# Predictions of a model fitted to DFT (not calculations)

Task: estimate the ML-r²SCAN+U+rVV10 and HSE06 result for monoclinic Cl3 Ni1 Rb1 in C2/m, no. 12.
Answer: optical dielectric constant 2.87

Q: What does ML-r²SCAN and r²SCAN+rVV10 give for NaBiSe2 in R-3m?
A: The optical dielectric constant is 9.4.

Task: estimate the ML-r²SCAN result for Bi2O2Se in I4/mmm.
Answer: electronic dielectric permittivity εel (r2SCAN meta-GGA) 10.7

Q: What does ML-r²SCAN give for MgZn2O3 in Cmc21?
A: The electronic dielectric permittivity εel (r2SCAN meta-GGA) is 3.61.

Task: estimate the ML-r²SCAN result for tetragonal Bi2 Cl1 In1 O4 in P4/mmm, no. 123.
Answer: optical dielectric constant 5.17

Q: What does ML-r²SCANh give for triclinic Ga11 N1 S15 in P1, no. 1?
A: The optical dielectric constant is 5.17.

Task: estimate the ML-HSE06 result for orthorhombic Bi4 Ge1 Se12 Sn3 in Pmc2_1, no. 26.
Answer: optical dielectric constant 13.2

Task: estimate the ML-r²SCAN result for NbSbO4 in P312.
Answer: electronic dielectric permittivity εel (r2SCAN meta-GGA) 5.29

Task: estimate the ML-HSE06 result for monoclinic Al2 Ge1 O9 Rb2 Te1 in P2_1/m, no. 11.
Answer: optical dielectric constant 2.77

Q: What does ML-r²SCAN give for tetragonal Ba4 Cu4 Se11 Te2 U2 in I4/m, no. 87?
A: The electronic dielectric permittivity εel (r2SCAN meta-GGA) is 10.6.

Q: What does ML-r²SCANh give for trigonal Lu2 O6 U1 in P3_221, no. 154?
A: The optical dielectric constant is 4.65.

Task: estimate the ML-r²SCAN result for tetragonal Al1 Cd1 Na1 Se4 Zn1 in I-4, no. 82.
Answer: electronic dielectric permittivity εel (r2SCAN meta-GGA) 5.37

Q: What does ML-r²SCAN give for monoclinic Cu2 Hg1 Si1 Te3 Y1 in C2/c, no. 15?
A: The optical dielectric constant is 12.7.

Task: estimate the ML-HSE06 result for monoclinic As2 O8 Pb1 Ti1 in Cm, no. 8.
Answer: optical dielectric constant 3.85

Q: What does ML-HSE06 give for monoclinic Cr1 In4 Se12 Ti2 V1 Zr2 in Cm, no. 8?
A: The optical dielectric constant is 12.2.

Task: estimate the ML-r²SCAN result for CaYSbSe4 in P2/m.
Answer: electronic dielectric permittivity εel (r2SCAN meta-GGA) 8.3

Task: estimate the ML-HSE06 result for monoclinic Ac1 Br1 O4 W1 in C2/m, no. 12.
Answer: optical dielectric constant 3.19

Task: estimate the ML-r²SCAN result for hexagonal Bi1 O12 Rh1 Sc2 Te2 in P-6, no. 174.
Answer: electronic dielectric permittivity εel (r2SCAN meta-GGA) 5.24

Q: What does ML-HSE06 give for MnAlO3 in P63cm?
A: The optical dielectric constant is 4.25.

Task: estimate the ML-r²SCAN result for monoclinic Mg1 N2 O6 in C2/m, no. 12.
Answer: electronic dielectric permittivity εel (r2SCAN meta-GGA) 2.51

Task: estimate the ML-r²SCAN+U and HSE06 result for monoclinic Ba2 F7 Mn1 in C2/c, no. 15.
Answer: optical dielectric constant 2.39

Task: estimate the ML-HSE06 result for tetragonal Cs2 O5 Si1 Ti1 in P4/nmm, no. 129.
Answer: optical dielectric constant 3.00

Q: What does ML-HSE06 give for cubic Ge1 O8 Po3 in Ia-3, no. 206?
A: The optical dielectric constant is 5.02.

Task: estimate the ML-r²SCAN+U and HSE06 result for orthorhombic Cr2 O12 Te3 in Pbcn, no. 60.
Answer: optical dielectric constant 4.20

Q: What does ML-r²SCAN give for monoclinic Cs1 Cu1 K1 O4 P1 in P2_1/c, no. 14?
A: The optical dielectric constant is 2.71.

Q: What does ML-HSE06 give for rhombohedral Br1 H2 La1 in R-3m, no. 166?
A: The optical dielectric constant is 4.55.

Task: estimate the ML-r²SCAN result for triclinic As1 O3 Rb1 in P-1, no. 2.
Answer: optical dielectric constant 2.48

Q: What does ML-HSE06 give for triclinic C4H2N3S2 in P-1, no. 2?
A: The optical dielectric constant is 4.00.

Task: estimate the ML-r²SCAN and r²SCAN+rVV10 result for TlYTe4 in P4/nbm.
Answer: optical dielectric constant 12.2

Q: What does ML-HSE06 give for Al5P3S3 in Pmm2?
A: The optical dielectric constant is 5.68.

Task: estimate the ML-PBEsol result for Ba4As2O in I4/mmm.
Answer: optical dielectric constant 8.5

Task: estimate the ML-HSE06 result for trigonal Na1 S2 Sc1 in P321, no. 150.
Answer: optical dielectric constant 5.34